Estimated by a model fitted to DFT

monoclinic hafnium oxide (P2$_{1}$/c), W-Ta pair (WHf–TaHf) by ML-predicted HSE06 (remark: shallow levels aren't counted) → (2-/3-) defect level above the top of the valence band 5.52 eV